Estimated by a model fitted to DFT

{"formula": "LiZnP (110) (F-43m)/YScO3 (100) (Pnma) interface", "xc": "ML-r²SCAN+rVV10", "work of separation [J/m²]": 1.42}
{"formula": "Li (110) (Im-3m)/NbGe2 (10-11) (P6222) interface", "xc": "ML-r²SCAN+rVV10", "work of separation [J/m²]": 2.03}
{"formula": "Ta3B2 (100) (P4/mbm)/Fe3O4 (111) (Fd-3m) interface", "xc": "ML-r²SCAN+rVV10", "work of separation [J/m²]": 3.94}
{"formula": "R-3m Bi(0001) on P-3m1 Hf2N2S(0001)", "xc": "ML-r²SCAN+rVV10", "remark": "this method failed a lab check: work of separation", "work of separation [J/m²]": 0.42}
{"formula": "P63/mmc Ti3SiC2(10-12) on Fm-3m NaI(100)", "xc": "ML-r²SCAN+rVV10", "remark": "this method failed a lab check: work of separation", "work of separation [J/m²]": 0.45}
{"formula": "K2Se3 (100) (Cmc21)/SiC (110) (F-43m) interface", "xc": "ML-r²SCAN+rVV10", "work of separation [J/m²]": 1.02}
{"formula": "YCu5 (0001) (P6/mmm)/RuP2 (010) (Pnnm) interface", "xc": "ML-r²SCAN+rVV10", "remark": "this method failed a lab check: work of separation", "work of separation [J/m²]": 3.15}
{"formula": "Ca (111) in contact with Si-ended CoSi (111)", "xc": "ML-r²SCAN+rVV10", "remark": "this method has passed no lab check, and failed one on pairs that react", "work of separation [J/m²]": 2.61}
{"formula": "LuTaO4 (010) (P2/c)/MgB9N (10-11) (R-3m) interface", "xc": "ML-r²SCAN+rVV10", "work of separation [J/m²]": 1.24}
{"formula": "CaCrO4 (100) (I41/amd)/Tl2O (0001) (R-3m) interface", "xc": "ML-r²SCAN+rVV10", "work of separation [J/m²]": 0.34}
{"formula": "NbP (101) (I41md)/BaSnO3 (110) (Pm-3m) interface", "xc": "ML-r²SCAN+rVV10", "remark": "this method failed a lab check: work of separation", "work of separation [J/m²]": 2.58}
{"formula": "RuAl (110) (Pm-3m)/Nb2Se3 (10-1) (P21/m) interface", "xc": "ML-r²SCAN+rVV10", "work of separation [J/m²]": 1.69}
{"formula": "Pm-3n V3Ge(111) on P63/mmc InSe(0001)", "xc": "ML-r²SCAN+rVV10", "remark": "this method failed a lab check: work of separation", "work of separation [J/m²]": 2.05}
{"formula": "YGa2 (0001) (P6/mmm)/Ti2Se (100) (Pnnm) interface", "xc": "ML-r²SCAN+rVV10", "work of separation [J/m²]": 2.61}
{"formula": "I-42m NiSi3P4(100) on Pm-3m Sr3BiN(110)", "xc": "ML-r²SCAN+rVV10", "work of separation [J/m²]": 0.86}
{"formula": "Au (111) (Fm-3m)/NaTmS2 (0001) (R-3m) interface", "xc": "ML-r²SCAN+rVV10", "remark": "this method failed a lab check: work of separation", "work of separation [J/m²]": 0.5}